cubic PbGeClF₃ in P2₁3, #198 was studied in ML-r2SCAN, where its clamped-ion permittivity ε∞ computed with the r2SCAN functional equals 3.54.